Surrogate-model predictions

Calculations on a defect pair of a substitutional nitrogen impurity at the oxygen site and interstitial iron (N_O–Fe_i) in α-quartz silicon(IV) oxide (P3_221) with ML-predicted HSE06 yield a binding energy Eb for N_O[0] + Fe_i[+] ⇌ (N_O–Fe_i)[+] (positive if bound) of 2.01 eV.